A fitted model's guesses for real and hypothetical materials

ML-HSE gives monoclinic GeV2MoO10 (space group P2_1, #4) an estimated VBM–CBM gap of 3.40 eV.
ML-r²SCAN+rVV10 predicts that a (10-11)-oriented trigonal AlGeAs surface (space group P3m1, #156) (from the bulk band edges) has an ionization potential (IP) of 4.90 eV.
ML-r²SCAN+rVV10 predicts that Rb2NaLiSb4 (space group R-3) has an E_f of -0.50 eV/atom.
ML-r²SCAN+rVV10 with HSE06 band edges gives a film of hexagonal WSe2(0001) on cubic ScAuSn(100), fit 2 a valence band offset ΔEv (positive if lower in the substrate) of -1.09 eV.
ML-r²SCAN gives tetragonal Y5Ni2Zn (space group I4/mcm, #140) a plasma energy ħω_p of 2.15 eV.
ML-r²SCAN gives orthorhombic ScIr7 (space group Cmce, #64) a plasma energy ħω_p of 5.35 eV.
ML-r²SCAN predicts that YSn3 on InGaP2(001) has an interfacial energy per unit area (γ_int) of -0.10 J m⁻².
ML-r²SCAN, quasi-harmonic to first order gives hexagonal KMgTlCo4Ge (space group P6_3/mmc, #194) a direction-averaged linear expansion coefficient αL(300 K) computed with the r2SCAN functional of 17.9 ×10⁻⁶ K⁻¹.
ML-HSE06 + SOC gives the In0.9375Al0.0625As0.9375Sb0.0625/AlP1−xSbx (x = 0.375) heterojunction, coherently strained to (001)-oriented InP (remark: this method failed a lab check) a conduction band offset ΔEc (positive if lower in the first layer) of 0.62 eV.
ML-r²SCAN gives VAl deposited on amorphous ZrO2 (remark: a learned potential made the glass; this method failed a lab check) an eWF of 3.78 eV.
ML-r²SCAN+rVV10 predicts that amorphous phosphorus-carbon (57 at.% P and 43 at.% C, mass density 2.052 g cm⁻³) (remark: a learned potential made the glass) has a tensile modulus of 113 GPa.
ML-r²SCAN predicts that amorphous zirconium-tantalum-phosphorus (70 at.% Zr, 23 at.% Ta and 7 at.% P) (remark: a learned potential made the glass; the modulus is about 15% above a fully relaxed glass's) has a tensile modulus of 85 GPa.